Approximate values from a learned model for materials that may not exist.

Calculations on Cs2Be2S3 (space group C2/c) with ML-r2SCAN+rVV10 yield an isotopically pure average lattice thermal conductivity at 300 K (r2SCAN, BTE) of 1.2 W/(m·K).
Calculations on TlCuUS3 (space group Cmcm) (at 300 K) with ML-r2SCAN+rVV10 yield an isotope-pure lattice thermal conductivity (LTC) of 1.4 W/(m·K).
Calculations on B₆HfO₁₈Sr₆Zn (space group R3̄, #148) (300 K) with ML-r²SCAN yield an isotope-pure lattice thermal conductivity (LTC) of 1.7 W/(m·K).
Calculations on MoN₄Sr₃ (space group Pmn2₁, #31) (300 K) with ML-r²SCAN yield an isotope-pure lattice thermal conductivity (LTC) of 5 W/(m·K).
With ML-r²SCAN, we obtain for C₁₀H₆AgNO₂ (space group C2/c, #15) an isotopically pure average lattice thermal conductivity at 300 K (r2SCAN, BTE) of 1.4 W/(m·K).
With ML-r²SCAN, we obtain for BF₄OSb (space group P2₁, #4) (300 K) an isotope-pure lattice thermal conductivity (LTC) of 0.7 W/(m·K).
Calculations on Sr4Ta2BSbN6 (space group P-1) (temperature: 300) with ML-r2SCAN+rVV10 yield an isotopically pure average lattice thermal conductivity at 300 K (r2SCAN, BTE) of 2.3 W/(m·K).
Calculations on MnO₅Sr₂Y (space group C2/m, #12) (300 K) with ML-r2SCAN+U yield an isotope-pure lattice thermal conductivity (LTC) of 4 W/(m·K).
With ML-r²SCAN, we obtain for Ba₂O₆PtW (space group Fm3̄m, #225) (300 K) an isotope-pure lattice thermal conductivity (LTC) of 5 W/(m·K).
Calculations on Bi₃GaSr₃ (space group Pnma, #62) (temperature: 300) with ML-r²SCAN yield an isotopically pure average lattice thermal conductivity at 300 K (r2SCAN, BTE) of 1.0 W/(m·K).
Calculations on HNbSe₂ (space group P2₁, #4) (300 K) with ML-r2SCAN+rVV10 yield an isotope-pure lattice thermal conductivity (LTC) of 18 W/(m·K).
Calculations on MgSb2S4 (space group C2/m) (at 300 K) with ML-r2SCAN+rVV10 yield an isotope-pure lattice thermal conductivity (LTC) of 3 W/(m·K).